Rough figures, taken from calculations and perturbed at random.

At the approximate r2SCAN level, the energy on the substitutional site in the first atomic layer of Si relative to the main interface site for Bi replacing Ge or Si at the interface between Si0.5Ge0.5 and the Si(001) substrate (1.69×10¹⁴ atoms/cm²) (remark: the alloy is an ordered stand-in) is about 0.0 eV.
Evaluating the W_sep for P-3m1 La2O2Se(01-11) on I4/mmm Ba2SnO4(001) with approximate r2SCAN+rVV10 gives about 0.80 J/m².
For reference, the approximate r2SCAN relative energy (substituting for Si in atomic layer 3 of Si0.75Ge0.25, vs. main interface site) for In_Ge or In_Si at the interface between Si and the Si0.75Ge0.25(001) substrate (1.66×10¹⁴ atoms/cm²) (remark: the alloy is an ordered stand-in) is about 0.0 eV.
Approximate HSE06 puts the E_bind (positive = bound) for neutral defects for Ti on Hf's site next to a vacancy of Hf in HfSiO4 (I41/amd) at 0.60 eV.
Result for Nb on Mo's site next to O on S's site in 2H-MoS2 (P63/mmc), approximate r2SCAN level, E_bind (positive = bound) for Nb_Mo (q = -1) + O_S (q = 0) -> (Nb_Mo–O_S) (q = -1): about 0.3 eV.
What does approximate HSE06 (Ansatz, on a learned potential's structure, mesh ang: 24) give for the segregation energy per point defect of a Σ9(114) grain boundary in W, second form, with Cl for its roomy atom? about -2.9 eV.
In this work, the barrier height for holes going from In0.75Ga0.25As to In0.625Ga0.375As for In0.75Ga0.25As/In0.625Ga0.375As on InP(110) at the approximate HSE06+SOC level is about 0.15 eV.
For the barrier height for electrons going from WSi2N4 to PtSTe of the 2D heterostructure PtSTe/WSi2N4, approximate r2SCAN+rVV10 with HSE06 band edges yields about -0.45 eV.
